Values estimated by a neural network for materials that may not exist (not simulated directly):

ML-r²SCAN with HSE06 band edges gives ZrPd3 on ZnO(10-10) (remark: this method failed a lab check) a Schottky barrier to the conduction band of -0.13 eV.
ML-r²SCAN with HSE06 band edges gives gallium nitride (101̄0) covered by strontium monosilicide (remark: this method failed a lab check) a Schottky barrier to the conduction band of 0.81 eV.